* W10PaRb6SO34 (space group P-1): ML-r2SCAN shifted to the HSE06 gap long-wavelength Δn 0.151
* Zn2CuCd8 (space group C2/m): ML-DFT (r2SCAN) normalized volume derivative of the magnetic moment, (V/M)(dM/dV) 1.29
* In6Y5Ca (space group Cmmm): ML-DFT (r2SCAN) resistivity–mean free path product along the worst axis 24.9 ×10⁻¹⁶ Ω m²
* YNi2 (110) contact to Cu2SnS3 (010): ML-r2SCAN+rVV10 with HSE06 band edges (remark: this method failed a lab check) p-type barrier height 0.72 eV
* PbAgHo (space group P6_3mc): ML-DFT (r2SCAN) electrical resistivity times electron mean free path (ρ·λ) for transport along the best axis 63.9 ×10⁻¹⁶ Ω m²
* In2Ca6N (space group Fm-3m): ML-DFT (r2SCAN) reflectance dip wavelength 446 nm
* a-Zr0.66Hf0.27Al0.07O1.96: ML-r2SCAN with HSE06's shift (remark: a learned potential made the glass; this method failed a lab check) refractive index at a wavelength of 633 nm 2.145
* Cu2Ga4YCa3 (space group C2/m): ML-DFT (r2SCAN) reflectance at a wavelength of 450 nm 49.7 %
* Rb2CdP2Se6 (space group P21/c): ML-r2SCAN+rVV10 density ρ 4.24 g/cc
* Sr5Na3Ge2P7 (space group I4/mmm): ML-r2SCAN + spin-orbit coupling SOC-corrected r2SCAN band gap 0.64 eV
* CdAgCsS2 (space group Cmme): ML-r2SCAN+rVV10 shifted to the HSE06 gap photon energy hν at the 10 per micron onset of direct absorption 3.99 eV
* Ba3IrC3N3 (space group C2/c): ML-r2SCAN + spin-orbit coupling magnitude of the valence-band spin splitting 0.00 meV
* ZrRb2I6 (space group Fm-3m): ML-r2SCAN+rVV10 net magnetization 0.000 μB/atom
* RuPSe3S (space group C2/m), calculated at 300 K: ML-r2SCAN+rVV10 thermal diffusivity due to phonons 3.9 mm²/s
* Rh9Bi7Ni8V6Ba10 (space group P3m1): ML-DFT (r2SCAN) (remark: probably metallic, and in good metals electrons carry most of the heat) minimum lattice thermal conductivity 0.437 W/m·K
* In2VTaO8 (space group C2): ML-r2SCAN+U and HSE06 sum of IR intensities 14840 km/mol